1. Ag4 In9 Sr11 (#65): ML-DFT (r2SCAN) E<sub>f</sub> -0.46 eV atom⁻¹